# Properties predicted by machine learning for real and hypothetical materials (not first-principles results)

an ML model of a learned potential gives amorphous Sn<sub>15</sub>Ge<sub>8</sub>As<sub>11</sub>Te<sub>48</sub>S<sub>18</sub> (at.%) a density of 5.15 g/cm³.
ML-r2SCAN+rVV10 predicts that amorphous YSiTeSe (atomic ratio Y:Si:Te:Se = 22:27:19:32) (remark: a learned potential made the glass) has a density of 4.39 g/cm³.
ML-HSE06 gives Sc3WO6 in R32 a high-frequency dielectric constant of 4.95.
ML-r²SCAN predicts that Ga3O in P6_3/mmc, No. 194 has a B_0 of 78 GPa.
ML-r2SCAN with HSE06 band edges gives 3C-SiC(001) with a HfSn overlayer (remark: this method failed a lab check) an electron barrier height of 0.28 eV.
ML-r2SCAN+U, with HSE06's ε∞ gives NiNb2O6 in P2_1/c, No. 14 a static dielectric constant of 29.7.
ML-r2SCAN+rVV10 gives the (10-11) Tl2SnAs2O6 surface in P-3, No. 147 (from the bulk band edges) an ionization potential (IP) of 5.84 eV.
ML-r²SCAN gives amorphous Si30.6Ta5O45.7N18.7 (remark: a learned potential made the glass) a formation energy per atom of -2.26 eV per atom.
ML-r2SCAN+rVV10 predicts that Ca2Ni3RhO8 in P4/mbm, No. 127 has a B_0 of 156 GPa.
ML-DD-RSH-CAM predicts that a F dopant on a S site in ZrS2 in R-3m, No. 166 (remark: further charges may be stable) has an E(0/1+) - E_VBM of 1.80 eV.
ML-r2SCAN+U and HSE06 gives Mo(PO4)F in C2/m a high-frequency dielectric constant of 3.38.
ML-r²SCAN predicts that a dilute Ga impurity in omega-Ti has an E_sol relative to the pure solute element of -1.08 eV.
ML-r2SCAN with HSE06's shift predicts that amorphous Ge<sub>0.89</sub>La<sub>0.11</sub>O<sub>0.263</sub>N<sub>1.121</sub> (remark: a learned potential made the glass; this method failed a lab check) has a predicted Tauc band gap of 3.25 eV.
ML-BEEF-vdW, on RPBE's structures gives the (10-14) Ca2LaNi9 surface in R-3m, No. 166 a S adsorption energy (BEEF-vdW) of -2.90 eV.
an ML model of a dielectric-dependent hybrid+SOC predicts that the interface of NaSbO3 with La0.5Y0.5Al0.5Sc0.5O3 on KNbO3(001) (remark: this method failed a lab check) has a conduction band offset of La0.5Y0.5Al0.5Sc0.5O3 with respect to NaSbO3 of 3.95 eV.
ML-r²SCAN predicts that a neutral Co-site vacancy in Sr2Co5Ag7Pt2W2 in Amm2, No. 38 (Co-rich) has a formation energy E_f of 0.88 eV.
an ML model of a dielectric-dependent hybrid+SOC gives PbSn0.25Ti0.75O3/K0.5Na0.5NbO3 on CaHfO3(001) (remark: this method failed a lab check) a valence band offset of PbSn0.25Ti0.75O3 with respect to K0.5Na0.5NbO3 of 0.77 eV.
ML-r²SCAN gives amorphous Co57Fe18B25 (remark: a learned potential made the glass) a formation energy per atom of 0.00 eV per atom.
ML-r2SCAN+rVV10 gives tetragonal Pd4Se(001)/hexagonal GaN(10-10) (remark: this method failed a lab check) an interfacial work of separation of 2.49 J/m².
ML-r²SCAN gives Ba5SnBi2O12 in P-6m2, No. 187 a predicted band gap of 1.78 eV.
ML-LDA gives the (001) HfZn surface in P4/nmm, No. 129 a WF of 4.44 eV.
ML-r2SCAN+rVV10 with HSE06 band edges predicts that monolayer Sb2Te3/TiC(100) (remark: this method failed a lab check) has an electron barrier height of 0.01 eV.
ML-HSE06 gives the (201) surface of BaCa2Pb4S7 in C2/m (from the bulk band edges) an ionization potential (IP) of 4.72 eV.
ML-r2SCAN+rVV10 predicts that RaPb31Se32 in Pm-3m, No. 221 has a predicted band gap of 0.61 eV.